Learned estimates of DFT results:

With ML-r2SCAN+rVV10, we obtain for the BaRbI₃(101̄1) surface (space group R3̄) (from the bulk band edges) an ionization potential (IP) of 6.52 eV.

Calculations on amorphous Ta71Lu29 oxynitride with 50% N with ML-r2SCAN+rVV10 (remark: a learned potential made the glass) yield an energy of formation ΔEf of -2.32 eV atom⁻¹.

With ML-r2SCAN with HSE06 band edges, we obtain for an O vacancy in Sn₂CaO₃ (space group C2/c) (remark: further charges may be stable) a (+1/0) defect level above the top of the valence band of 0.51 eV.

With an ML model of a dielectric-dependent hybrid+SOC, we obtain for a β-AlGaO₃/β-Al₁.₅In₀.₅O₃ heterostructure (substrate: β-Al₀.₇₅Ga₁.₂₅O₃(2̄01)) (remark: this method failed a lab check) a CBM of β-Al₁.₅In₀.₅O₃ relative to β-AlGaO₃ of 0.06 eV.

With ML-r2SCAN+rVV10, we obtain for C₁₃H₁₄ClN₃O₂ (space group P2₁) a valence-band hole effective mass of 9.9 m_0.

Calculations on Pm-3m CuAu3(100) on P4/nmm SmSF(001), fit 2 with ML-r2SCAN+rVV10 (remark: this method failed a lab check) yield an interfacial work of separation of 1.23 J/m2.

Calculations on AlAs/In0.25Ga0.75As0.375P0.625 on GaAs(001) with ML-HSE06+SOC (remark: this method failed a lab check) yield a VBM of AlAs relative to In₀.₂₅Ga₀.₇₅As₀.₃₇₅P₀.₆₂₅ of -0.32 eV.

With ML-r2SCAN, we obtain for the RhBi–AlN(101̄0) interface an interfacial energy of 2.36 J/m2.

Calculations on the Zn₂GaO₅B(201) surface (space group Pbam) (from the bulk band edges) with ML-HSE06 yield an ionization potential (IP) of 7.68 eV.

With ML-r2SCAN+rVV10, we obtain for the SnSr₃C(101̄0) surface (space group P6₃/mmc) a work function of 2.97 eV.

With ML-r2SCAN+rVV10, we obtain for amorphous 49.7HfO₂·18.3Al₂O₃·32SiO₂ (remark: a learned potential made the glass) a density of 5.75 g/cm³.

With ML-r2SCAN, we obtain for TlRhO2 (space group R-3m) a valence-band hole effective mass of 1.06 m_0.

Calculations on Sn₃CaI₈ (space group R3̄m) with ML-r2SCAN+rVV10 yield a CBM effective mass of 0.44 m_0.

Calculations on FrK2VO4 (space group I-42m) with ML-r2SCAN+U yield a valence-band hole effective mass of 5.8 m_0.

With ML-r2SCAN, we obtain for the Nb₃Pt–Si(110) interface an interfacial energy of 0.26 J/m2.

With ML-r2SCAN+rVV10, we obtain for NiCoZnAs₂ (space group I4/mmm) an unscreened plasma frequency of 4.40 eV.

With ML-r2SCAN with HSE06 band edges, we obtain for Zn at the Ti position in dialuminium titanium pentaoxide (Al₂TiO₅) (space group Cmcm) (at the chemical potential limit most favorable to the defect) (remark: further charges may be stable) a formation energy with the Fermi level at midgap of 1.88 eV.

With ML-r2SCAN, we obtain for crystalline WZrN₂ on a-ZrO₂, interfacial oxygen 7 nm⁻² (remark: a learned potential made the glass) an ideal work of separation with unrelaxed surfaces of 4.32 J/m2.

With ML-r2SCAN+rVV10 with HSE06 band edges, we obtain for orthorhombic Y₃TaO₇(010) on cubic Si(110), lattice match 3 a VBM of Y₃TaO₇ relative to Si of -2.79 eV.

With ML-r2SCAN, we obtain for Pb₃CdHo₂ (space group Cmmm) a bulk modulus B0 of 60 GPa.

Calculations on Se on P's site in SrGa2P2 (space group R-3m) with ML-r2SCAN with HSE06 band edges (remark: further charges may be stable) yield a (+1/0) defect level above the top of the valence band of 0.57 eV.

Calculations on amorphous Ge26Ga23Se42Te9 with ML-r2SCAN (remark: a learned potential made the glass) yield a zero-frequency dielectric constant of 17.0.

With ML-HSE06, we obtain for ReCa₂RbN₄ (space group Pmn2₁) an estimated band gap of 3.76 eV.

With ML-r2SCAN with HSE06 band edges, we obtain for interstitial H in SrLaInO4 (space group Pca21) (in the growth that favours it most) (remark: further charges may be stable) a formation energy with the Fermi level at midgap of 0.60 eV.

Calculations on monolayer MoSe2 on Pd(111) with ML-r2SCAN+rVV10 yield a work of separation without relaxation of 1.32 J/m2.

With ML-r2SCAN+rVV10, we obtain for Cs₆Rb₄As₆Pt₅ (space group I4/m) (remark: without LO-TO splitting) a highest-frequency Γ mode without LO–TO splitting of 250 cm-1.

Calculations on Zn₂AlAs₂NO₁₁ (space group P3) with ML-r2SCAN+rVV10 yield a CBM effective mass of 2.54 m_0.

With ML-r2SCAN+rVV10, we obtain for the W(111)/1L-PtTe₂ contact a work of separation without relaxation of 2.94 J/m2.

With an ML model of a learned potential, we obtain for amorphous 41.3Ta₂O₅·24Al₂O₃·24.8TiO₂·9.9SiO₂ a density of 5.27 g/cm³.

Calculations on ZnSrMg₂S₄ (space group I4̄2m) with ML-r2SCAN yield a bulk modulus B0 of 57 GPa.

With ML-r2SCAN+rVV10, we obtain for a Pt(001) coating on MoB(112) (α-MoB type) (remark: this method failed a lab check) an interfacial work of separation of 4.70 J/m2.

Calculations on Ta8RuAu2Br2 (space group Imm2) with ML-r2SCAN+rVV10 yield a ΔHf of -0.23 eV atom⁻¹.